Calculated results with some random noise added

alpha-Al2O3 [No. 167], Ge_Al–Zr_Al center by approximate HSE06 → E_bind for Ge_Al[-] + Zr_Al[0] -> (Ge_Al-Zr_Al)[-] (energy released on pairing) 1.13 eV
m-HfO2, La_Hf–Y_Hf center by approximate HSE06 (remark: the host may rearrange around La_Hf–Y_Hf(0)) → E_bind for La_Hf[0] + Y_Hf[0] -> (La_Hf-Y_Hf)[0] (energy released on pairing) 0.88 eV